ZrSiS–1L-SnSe2 interface | ML-r2SCAN+rVV10 | unrelaxed work of adhesion: 0.26 J/m2
monolayer PdS2 on NiSi2(111) | ML-r2SCAN+rVV10 | unrelaxed work of adhesion: 1.06 J/m2
VS2–1L-PtTe2 interface | ML-r2SCAN+rVV10 | unrelaxed work of adhesion: 0.34 J/m2
RuAl(110)–1L-HfS2 interface | ML-r2SCAN+rVV10 | unrelaxed work of adhesion: 1.61 J/m2
Ti2CCl2–1L-MoSSe (S side down) interface | ML-r2SCAN+rVV10 | unrelaxed work of adhesion: 0.30 J/m2
monolayer SnS on Nb(110) | ML-r2SCAN+rVV10 | unrelaxed work of adhesion: 4.46 J/m2
Tl(10-10)–1L-SnSe2 interface | ML-r2SCAN+rVV10 | unrelaxed work of adhesion: 0.69 J/m2
Rh(111)–1L-ZrNCl interface | ML-r2SCAN+rVV10 | unrelaxed work of adhesion: 0.45 J/m2
ZrSiSe–1L-GeS interface | ML-r2SCAN+rVV10 | unrelaxed work of adhesion: 0.30 J/m2
monolayer ZrSe2 on IrTe2 | ML-r2SCAN+rVV10 | unrelaxed work of adhesion: 0.30 J/m2
monolayer PtS2 on NbC(100) | ML-r2SCAN+rVV10 | unrelaxed work of adhesion: 1.12 J/m2
monolayer MoSe2 on ZrSiTe | ML-r2SCAN+rVV10 | unrelaxed work of adhesion: 0.29 J/m2
ZrSiSe–1L-HfS2 interface | ML-r2SCAN+rVV10 | unrelaxed work of adhesion: 0.25 J/m2
ZrC(100)–1L-Bi2Se3 interface | ML-r2SCAN+rVV10 | unrelaxed work of adhesion: 0.57 J/m2
ZrSiSe–1L-PtTe2 interface | ML-r2SCAN+rVV10 | unrelaxed work of adhesion: 0.32 J/m2
TaN(100)–1L-HfSe2 interface | ML-r2SCAN+rVV10 | unrelaxed work of adhesion: 1.52 J/m2